Properties predicted by machine learning (not first-principles results).

compound	space group	theory	high-frequency relative permittivity
NbHTe$_{2}$	R3m	ML-DFT-HSE06	12.4